Estimated by a model fitted to DFT

Task: estimate the ML-HSE06 result for the nearest-neighbour configuration of one S atom in place of a host Si atom and substitutional Ti on the Si site in 4H-SiC.
Answer: fixed-charge binding energy (q = +2) 0.17 eV

Q: What does ML-estimated HSE06 give for Sn on Hf's site next to Ti on Hf's site in polar orthorhombic HfO2 [Pca21] (remark: shallow levels aren't counted)?
A: The depth of the -1/-3 level below the CBM is 1.35 eV.